crystal & symmetry & theory & electron effective mass [m_e] \\
\hline
Si$_3$SnO$_4$F$_8$ & C2 & ML-r2SCAN+rVV10 & 0.83 \\
Ag2CuPO4 & P1 & ML-r2SCAN & 0.81 \\
PH$_6$C$_4$BrO$_6$ & Cmme & ML-r2SCAN+rVV10 & 5.2 \\
B2AsP & P-4m2 & ML-r2SCAN+rVV10 & 0.32 \\
Be$_2$TaO$_3$N & P2$_1$2$_1$2$_1$ & ML-r2SCAN & 1.64 \\
Ga2SiSe & I-42d & ML-r2SCAN & 0.275 \\
dibarium stannate & I4/mmm & ML-r2SCAN & 0.41 \\
RbGd$_2$Ag$_3$Te$_5$ & Cmce & ML-r2SCAN+rVV10 & 1.05 \\